Throughout this document, values are a machine-learned model's estimates of what the named functional would produce, not calculations or measurements. Some random noise has been added.

We report the ML-estimated HSE06 defect binding energy (pair and separate parts all uncharged, positive means bound) for Ru on a host lattice site adjacent to the Sc interstitial in Si as 2.0 eV.
Property: binding energy (energy released when two neutral defects form a neutral pair); system: a defect pair in LaAlO3 (R-3c) with an interstitial Mn atom next to a single Ru interstitial; ML-estimated HSE06 value: 1.2 eV.
Question: For Co(0001) on zircon-type ScPO4(100) with S at a dose of 1.2e15 cm^-2 between them (remark: this method failed a lab check: a work of adhesion's change between two substrates), what is the relaxed work of separation (cost per unit area of detaching the film, with the impurity on the more favourable face) in ML-estimated r2SCAN+rVV10? Answer: about 0.3 J/m².
Turning to a substitutional Ru atom and the Cd-on-Si substitution in adjacent positions in the silicon lattice, the ML-estimated HSE06 neutral binding energy (referenced to the two isolated neutral defects, positive if pairing is favoured) amounts to 0.48 eV.
Entry for the Nb(110)/rock salt-type TiN(110) interface with Si at a dose of 1.1e15 cm^-2 (remark: this method has passed no lab check, and failed one on pairs that react): ML-estimated r2SCAN+rVV10 relaxed separation work = 3.11 J/m2.
